## Sr<sub>0.5</sub>Pb<sub>0.5</sub>TiO<sub>3</sub>/KNbO<sub>3</sub> heterojunction on Ba<sub>0.5</sub>Ca<sub>0.5</sub>HfO<sub>3</sub>(001)
an ML model of a dielectric-dependent hybrid + SOC results
remark: this method failed a lab check
VBM of Sr<sub>0.5</sub>Pb<sub>0.5</sub>TiO<sub>3</sub> relative to KNbO<sub>3</sub>: 0.59 eV